Surrogate-model predictions

Compound  Space group  Case  Method  Result
GaN  -  (F_i + C_i) complex  ML-predicted HSE06  binding energy of the complex (energy released on pairing) for C_i^{••} + F_i^{×} -> (C_i-F_i)^{••} 1.81 eV
rutile GeO2  -  (Zn_Ge + Na_Ge) complex  ML-estimated HSE06  binding energy of the complex (energy released on pairing) for EF at the VBM 1.25 eV
monoclinic ZnGaInO4  P2/m  (Si_Zn + Se_O) complex, atomically ordered alloy  estimated HSE06  binding energy of the complex (energy released on pairing) for neutral pair from neutral constituents -0.17 eV
monoclinic HfO2  P2_1/c  (Cu_i + V_Hf) complex  ML-predicted HSE06  binding energy of the complex (energy released on pairing) for V_Hf′′′′ + Cu_i^{•} -> (V_Hf-Cu_i)′′′ 3.21 eV
Cu2O  Pn-3m  Cl on O's site next to interstitial F  surrogate HSE06  binding energy of the complex (energy released on pairing) for EF at midgap 1.07 eV
θ-Al2O3  C2/m  C on Al's site next to Si on O's site  ML-HSE06  binding energy of the complex (energy released on pairing) for C_Al′ + Si_O′′ -> (C_Al-Si_O)′′′ 2.38 eV
ZnO  -  (Sb_Zn + Nb_Zn) complex  surrogate HSE06  binding energy of the complex (energy released on pairing) for Nb_Zn^{••} + Sb_Zn^{••} -> (Nb_Zn-Sb_Zn)^{••••} -1.32 eV
AlAs  -  (Cl_i + Sr_Al) complex  ML-estimated HSE06  binding energy of the complex (energy released on pairing) for Sr_Al′ + Cl_i^{•} -> (Sr_Al-Cl_i)^{×} 0.87 eV
c-BN  -  (K_i + Ag_B) complex  estimated HSE06  binding energy of the complex (energy released on pairing) for Ag_B′′ + K_i^{•} -> (Ag_B-K_i)′ 2.17 eV
orthorhombic Si2N2O  Cmc2_1  (Na_Si + Cl_N) complex  estimated HSE06  binding energy of the complex (energy released on pairing) for neutral pair from neutral constituents 7.42 eV
GaAs  -  (Sb_Ga + In_Ga) complex  ML-predicted HSE06  binding energy of the complex (energy released on pairing) for In_Ga^{×} + Sb_Ga^{••} -> (In_Ga-Sb_Ga)^{••} -0.02 eV
cubic In2O3  -  (Y_In + S_O) complex  ML-estimated HSE06  binding energy of the complex (energy released on pairing) for neutral pair from neutral constituents -0.21 eV
Ge  -  (O_Ge + Ag_Ge) complex  ML-HSE06  binding energy of the complex (energy released on pairing) for Ag_Ge^{×} + O_Ge^{•} -> (Ag_Ge-O_Ge)^{•} 2 eV
monoclinic ZrO2  -  (Mn_i + Lu_Zr) complex  surrogate HSE06  binding energy of the complex (energy released on pairing) for Lu_Zr′ + Mn_i^{•} -> (Lu_Zr-Mn_i)^{×} 0.41 eV
2H-MoS2  P63/mmc  Cl on S's site next to Zr on Mo's site  surrogate HSE06  binding energy of the complex (energy released on pairing) for EF at the VBM 1.27 eV
hafnon (HfSiO4)  -  (Sr_Hf + F_O) complex  ML-HSE06  binding energy of the complex (energy released on pairing) for F_O^{•} + Sr_Hf^{×} -> (F_O-Sr_Hf)^{•} 0.71 eV
diamond cubic Si  Fd-3m  interstitial C next to interstitial Cr  surrogate HSE06  binding energy of the complex (energy released on pairing) for EF at midgap 1.64 eV
AlN  -  (Mn_Al + Li_Al) complex  ML-estimated HSE06  binding energy of the complex (energy released on pairing) for Li_Al^{×} + Mn_Al^{••} -> (Li_Al-Mn_Al)^{••} 0.47 eV
zircon (ZrSiO4)  -  (Ti_Si + Mo_Si) complex  surrogate HSE06  binding energy of the complex (energy released on pairing) for EF at the VBM -0.01 eV
monoclinic ZrHfO4  Pc  (O_i + Y_Hf) complex, atomically ordered alloy  ML-predicted HSE06  binding energy of the complex (energy released on pairing) for Fermi level at the host's own trapped hole's level 0.55 eV
zinc-blende SiGe  F-43m  (Be_i + C_Si) complex, atomically ordered alloy  ML-predicted HSE06  binding energy of the complex (energy released on pairing) for EF at the VBM 0.18 eV
ZnTe  -  (Si_Zn + Ge_Zn) complex  surrogate HSE06  binding energy of the complex (energy released on pairing) for Ge_Zn^{••} + Si_Zn^{••} -> (Ge_Zn-Si_Zn)^{••••} -1.11 eV
4H-SiC  -  (Sn_Si + Au_Si) complex  ML-predicted HSE06  binding energy of the complex (energy released on pairing) for EF at the CBM -0.03 eV
β-Si3N4  -  (O_N + Cd_Si) complex  estimated HSE06  binding energy of the complex (energy released on pairing) for Cd_Si′′ + O_N^{•} -> (Cd_Si-O_N)′ 2.52 eV